{"formula": "Ni2CuB2 (nickel copper boride)", "sg": "P4/mbm, no. 127", "xc": "ML-r2SCAN", "bulk modulus B [GPa]": 249}
{"formula": "SrCaMg5In4Ag12", "sg": "I-4m2, no. 119", "xc": "ML-r2SCAN", "bulk modulus B [GPa]": 66}
{"formula": "Pb2SnSiTe4", "sg": "Imma, no. 74", "xc": "ML-r2SCAN+rVV10", "bulk modulus B [GPa]": 49}
{"formula": "MgScTaV2Ni4O14", "sg": "P-1, no. 2", "xc": "ML-r2SCAN+U", "bulk modulus B [GPa]": 135}